# Surrogate-model predictions

BeCdGe2N4 [P63/m] by ML-DFT-r2SCAN => effective mass of holes 1.37 m0
La0.5Bi0.5AlO3/SrZr0.25Ti0.75O3 on LaAlO3(001) by an ML model of a dielectric-dependent hybrid with spin–orbit coupling (remark: this method failed a lab check) => conduction band offset of the second layer with respect to the first layer -0.78 eV